interface of Zn0.25Mg0.75S0.4375Te0.5625 with Zn0.5Cd0.5S0.125Se0.125Te0.75 on ZnTe(001) by ML-HSE06 + spin-orbit coupling (remark: this method failed a lab check) -> ΔE_v (Zn0.25Mg0.75S0.4375Te0.5625 relative to Zn0.5Cd0.5S0.125Se0.125Te0.75) -0.63 eV
interface of InAs with InAs0.25P0.5Sb0.25 on InAs(001) by ML-HSE06 + spin-orbit coupling (remark: this method failed a lab check) -> ΔE_v (InAs relative to InAs0.25P0.5Sb0.25) -0.09 eV
interface of In0.375Ga0.625P0.25Sb0.75 with In0.5625Ga0.4375As0.625Sb0.375 on GaSb(110) by ML-HSE06 + spin-orbit coupling (remark: this method failed a lab check) -> ΔE_v (In0.375Ga0.625P0.25Sb0.75 relative to In0.5625Ga0.4375As0.625Sb0.375) 0.15 eV
Zn0.6875Cd0.3125Se/Al0.875Ga0.125As0.3125Sb0.6875 on AlAs0.875Sb0.125(001) by ML-HSE06 + spin-orbit coupling (remark: this method failed a lab check) -> ΔE_v (Zn0.6875Cd0.3125Se relative to Al0.875Ga0.125As0.3125Sb0.6875) -1.34 eV
Ge0.875Sn0.125/Si0.71875Ge0.28125 on Ge(110) by ML-HSE06 + spin-orbit coupling (remark: this method failed a lab check) -> ΔE_v (Ge0.875Sn0.125 relative to Si0.71875Ge0.28125) 0.70 eV
interface of MgS0.625Se0.125Te0.25 with InAsP (56.25% P) on GaSb(110) by ML-HSE06 + spin-orbit coupling (remark: this method failed a lab check) -> ΔE_v (MgS0.625Se0.125Te0.25 relative to InAs0.4375P0.5625) -0.98 eV
interface of InGaAs (68.75% In) with Hg0.1875Zn0.4375Mg0.375Se on InP(001) by ML-HSE06 + spin-orbit coupling (remark: this method failed a lab check) -> ΔE_v (In0.6875Ga0.3125As relative to Hg0.1875Zn0.4375Mg0.375Se) 0.98 eV
ZnSe/Si0.625Ge0.375 on GaAs(110) by ML-HSE06 + spin-orbit coupling (remark: this method failed a lab check) -> ΔE_v (ZnSe relative to Si0.625Ge0.375) -1.15 eV
interface of GaPSb (6.25% Sb) with AlAs on In0.125Al0.875As(001) by ML-HSE06 + spin-orbit coupling (remark: this method failed a lab check) -> ΔE_v (GaP0.9375Sb0.0625 relative to AlAs) 0.47 eV
ZnSe0.625Te0.375/Zn0.3125Cd0.1875Mg0.5Se0.75Te0.25 on Hg0.625Cd0.375S(001) by ML-HSE06 + spin-orbit coupling (remark: this method failed a lab check) -> ΔE_v (ZnSe0.625Te0.375 relative to Zn0.3125Cd0.1875Mg0.5Se0.75Te0.25) 0.46 eV
interface of Al0.1875Ga0.8125As0.25P0.75 with GaAsP (62.5% P) on Ge(110) by ML-HSE06 + spin-orbit coupling (remark: this method failed a lab check) -> ΔE_v (Al0.1875Ga0.8125As0.25P0.75 relative to GaAs0.375P0.625) -0.16 eV
interface of InGaP (25% In) with GaAs on GaAs(110) by ML-HSE06 + spin-orbit coupling (remark: this method failed a lab check) -> ΔE_v (In0.25Ga0.75P relative to GaAs) -0.40 eV
interface of InAlSb (18.75% In) with In0.3125Al0.25Ga0.4375As on In0.375Al0.625Sb(001) by ML-HSE06 + spin-orbit coupling (remark: this method failed a lab check) -> ΔE_v (In0.1875Al0.8125Sb relative to In0.3125Al0.25Ga0.4375As) -0.07 eV
AlSb/GaP on InP(001) by ML-HSE06 + spin-orbit coupling (remark: this method failed a lab check) -> ΔE_v (AlSb relative to GaP) 0.47 eV
interface of AlGaAs (50% Al) with InGaAs (50% In) on In0.8125Al0.1875P(001) by ML-HSE06 + spin-orbit coupling (remark: this method failed a lab check) -> ΔE_v (Al0.5Ga0.5As relative to In0.5Ga0.5As) -0.22 eV
interface of In0.9375Ga0.0625As0.6875P0.3125 with Zn0.4375Cd0.5625S0.5Te0.5 on Zn0.375Cd0.625Se(001) by ML-HSE06 + spin-orbit coupling (remark: this method failed a lab check) -> ΔE_v (In0.9375Ga0.0625As0.6875P0.3125 relative to Zn0.4375Cd0.5625S0.5Te0.5) 0.33 eV
interface of ZnO with MgZnO (25% Mg) on Mg0.0625Zn0.9375O(0001) by ML-HSE06 + spin-orbit coupling (remark: this method failed a lab check) -> ΔE_v (ZnO relative to Mg0.25Zn0.75O) 0.22 eV
AlAs/ZnS0.8125Te0.1875 on ZnSe(110) by ML-HSE06 + spin-orbit coupling (remark: this method failed a lab check) -> ΔE_v (AlAs relative to ZnS0.8125Te0.1875) 0.45 eV
interface of InAlAs (31.25% In) with InAlAs (87.5% In) on In0.4375Al0.5625P(001) by ML-HSE06 + spin-orbit coupling (remark: this method failed a lab check) -> ΔE_v (In0.3125Al0.6875As relative to In0.875Al0.125As) -0.47 eV
Al0.875Ga0.125P0.5625Sb0.4375/Si0.53125Ge0.46875 on Si0.75Ge0.25(001) by ML-HSE06 + spin-orbit coupling (remark: this method failed a lab check) -> ΔE_v (Al0.875Ga0.125P0.5625Sb0.4375 relative to Si0.53125Ge0.46875) -0.02 eV
interface of SiGe (78.125% Ge) with SiGe (75% Ge) on Si(001) by ML-HSE06 + spin-orbit coupling (remark: this method failed a lab check) -> ΔE_v (Si0.21875Ge0.78125 relative to Si0.25Ge0.75) 0.03 eV
interface of GaAs with InAs on GaSb(001) by ML-HSE06 + spin-orbit coupling (remark: this method failed a lab check) -> ΔE_v (GaAs relative to InAs) 0.32 eV
interface of GeSn (12.5% Sn) with SiGe (12.5% Ge) on Al0.9375Ga0.0625As(110) by ML-HSE06 + spin-orbit coupling (remark: this method failed a lab check) -> ΔE_v (Ge0.875Sn0.125 relative to Si0.875Ge0.125) 0.78 eV
Cd0.0625Mg0.9375S/Al0.625Ga0.375As on InP(001) by ML-HSE06 + spin-orbit coupling (remark: this method failed a lab check) -> ΔE_v (Cd0.0625Mg0.9375S relative to Al0.625Ga0.375As) -2.07 eV